AgZn on Si(001), with segregated O by ML-r2SCAN -> γ_int 0.19 J/m^2
V3B2 on 4H-SiC(000-1) by ML-r2SCAN -> γ_int 2.74 J/m^2